# Estimates from a network trained on simulations (not calculations)

monoclinic LaMnO6RbW (P2_1) was studied in ML-r2SCAN+U, where its estimated band gap equals 2.6 eV.

Within ML-r2SCAN+rVV10, the (010) surface of SiNF (Pmn21) (from the bulk band edges) is found to have an ionization energy of 8.5 eV.